Wherever a method is named below, the value is a machine-learned estimate of what it would give, not a calculation or measurement. Some random noise has been added.

For the interfacial work of separation for the Pt(001)/orthorhombic perovskite-type NaTaO3(120) junction incorporating Cr at 13.7 atoms per nm² (remark: not checked against measurements), the estimated r2SCAN value is about 1.70 J/m2.
Density functional theory with estimated r2SCAN+rVV10 puts the work of separation after relaxation for Os(0001) in contact with PtCoO2(01-12) (delafossite structure) across an interface containing an amount of Mg equivalent to 0.17 ML (remark: this method has passed no lab check, and failed one on pairs that react) at 1.5 J/m2.
Modelling rock salt-type VN(001) coated with Sn(100), with 8.0 F atoms per square nanometre at the boundary (remark: this method has passed no lab check, and failed one on pairs that react) with estimated r2SCAN+rVV10, one finds that the relaxed separation work is 1.17 J/m2.
For TiN(001) deposited over 8.5 Zr atoms per square nanometre on Fe2P-type Pd2Si(11-21) (remark: this method has passed no lab check, and failed one on pairs that react), the relaxed work of separation at the estimated r2SCAN+rVV10 level of theory is 3.4 J/m².
Evaluating the relaxed work of adhesion for W(110) on TaN(10-10) (tungsten carbide structure) with 9.5e14 atoms/cm² of Cr where the two meet (remark: this method has passed no lab check, and failed one on pairs that react) with estimated r2SCAN+rVV10 gives 4.1 J/m2.
We report the estimated r2SCAN+rVV10 work of separation (relaxed separated slabs minus the joined interface, per unit area, with the impurity on its preferred side) for the Sn(100)/TaC(001) (rock salt structure) stack with 6.4e14 S atoms per square centimetre between the layers (remark: this method has passed no lab check, and failed one on pairs that react) as about 0.9 J/m2.
Property: relaxed work of adhesion; system: an overlayer of Pt3Sn(111) on InTaO4(010) (wolframite structure) with 10.7 atoms/nm² of H at the buried interface (remark: not checked against measurements); estimated r2SCAN value: 0.92 J/m2.
Result for an overlayer of Pb(001) on N-ended antiperovskite-type Ti3AlN(001) with a sheet density of 8.9e14 O atoms per cm² at the buried interface (remark: this method has passed no lab check, and failed one on pairs that react), estimated r2SCAN+rVV10 level, relaxed separation work: 0.6 J/m².
Note on an interface holding a sheet density of 2.5e14 Cl atoms per cm² between Ti(0001) and bismite-type Bi2O3(-101) (remark: this method failed a lab check: a work of adhesion's change between two substrates): relaxed work of separation (impurity left on the energetically preferred surface) with estimated r2SCAN+rVV10 is about 4.09 J/m2.
